Machine-learning estimates, not calculations

| formula | method | remark | ideal work of separation [J/m2] |
|---|---|---|---|
| film of hexagonal PdTe (10-10) on L10 NbIr (110) | estimated r2SCAN+rVV10 | - | 2.8 |
| film of orthorhombic ScSi (010) on zinc-blende AlSb (110) | estimated r2SCAN+rVV10 | this method failed a lab check: work of separation | 1.16 |
| film of tetragonal AgLaOS (001) on tetragonal Cu2ZnSiTe4 (110) | estimated r2SCAN+rVV10 | - | 1.12 |
| film of fcc Al (100) on CsCl-type SmRh (100) | estimated r2SCAN+rVV10 | - | 4.19 |
| film of hexagonal BeO (0001)B on orthorhombic Si2N2O (100) | estimated r2SCAN+rVV10 | - | 4.08 |
| film of cubic Li2Te (111) on rhombohedral NaYS2 (0001) | estimated r2SCAN+rVV10 | - | 0.68 |
| film of cubic LaTe (100) on hexagonal Mo2GaC (10-12) | estimated r2SCAN+rVV10 | - | 2.02 |
| film of rhombohedral InSe (0001) on hexagonal BaAgP (0001) | estimated r2SCAN+rVV10 | - | 0.52 |
| film of hexagonal Ta2GaC (0001) on cubic TaC (100) | estimated r2SCAN+rVV10 | - | 3.97 |
| Pnma PtGe(001) on R-3m PdCoO2(0001) | estimated r2SCAN+rVV10 | - | 3.75 |
| Ce(001) on Ga2O3(11−20) (corundum structure) | estimated r2SCAN+rVV10 | this method failed a lab check: a work of adhesion's change between two substrates | 3.04 |
| film of orthorhombic Co2Si (100) on pyrochlore Bi2Ru2O7 (100) | estimated r2SCAN+rVV10 | - | 3.1 |
| Pm-3n Mo3Ge(100) on I4/mmm Sr4As2O(001) | estimated r2SCAN+rVV10 | this method failed a lab check: work of separation | 2.11 |
| film of TaN (11-20) [P-62m] on tetragonal Ba2ZnN2 (001) | estimated r2SCAN+rVV10 | this method failed a lab check: work of separation | 1.51 |
| Sr (111)/LaOCl (001) stack | estimated r2SCAN+rVV10 | this method failed a lab check: a work of adhesion's change between two substrates | 0.39 |
| P4/mmm NbRu(101) on P63/mmc PtSn(10-11) | estimated r2SCAN+rVV10 | - | 3.3 |
| film of cubic LaMg2 (100) on cubic LaS (100) | estimated r2SCAN+rVV10 | - | 0.98 |
| P63/mmc Ta2AlC(0001) on R-3c TeO3(0001) | estimated r2SCAN+rVV10 | this method failed a lab check: work of separation | 7.07 |
| film of hexagonal Cr2AlC (0001) on rhombohedral CaPdF6 (01-12) | estimated r2SCAN+rVV10 | this method failed a lab check: work of separation | 5.62 |
| film of cubic KZnF3 (110) on cubic SrTiO3 (110) | estimated r2SCAN+rVV10 | - | 2.3 |
| film of cubic ScSb (100) on tetragonal Ti4O5 (100) | estimated r2SCAN+rVV10 | - | 1.54 |
| film of orthorhombic Rh2O3 (010) on cubic Dy2O3 (110) | estimated r2SCAN+rVV10 | - | 1.92 |
| film of rhombohedral NiS (11-20) on SiO2 (100) [P41212] | estimated r2SCAN+rVV10 | this method failed a lab check: work of separation | 1.28 |
| film of cubic V3Sb (110) on cubic MgAu (110) | estimated r2SCAN+rVV10 | - | 2.9 |
| film of tetragonal TaP (001) on rhombohedral Ni3S2 (01-12) | estimated r2SCAN+rVV10 | - | 4.4 |
| film of FeB-type ZrGe (110) on tetragonal CuGaSe2 (110) | estimated r2SCAN+rVV10 | this method failed a lab check: work of separation | 1.35 |
| film of fluorite CaF2 (111) on trigonal MgAl2C2 (10-11) | estimated r2SCAN+rVV10 | - | 0.84 |
| film of tetragonal HfH2 (112) on cubic AlP (110) | estimated r2SCAN+rVV10 | this method failed a lab check: work of separation | 1.62 |
| F-43m BeS(110) on R-3 La4Ti3O12(0001) | estimated r2SCAN+rVV10 | - | 0.54 |
| film of defect chalcopyrite ZnIn2Se4 (100) on orthorhombic TlF (100) | estimated r2SCAN+rVV10 | - | 0.14 |
| CoAl (110)/LaB6 (111) stack | estimated r2SCAN+rVV10 | this method has passed no lab check, and failed one on pairs that react | 2.19 |
| film of hexagonal CaIn2P2 (10-10) on orthorhombic InS (010) | estimated r2SCAN+rVV10 | - | 0.65 |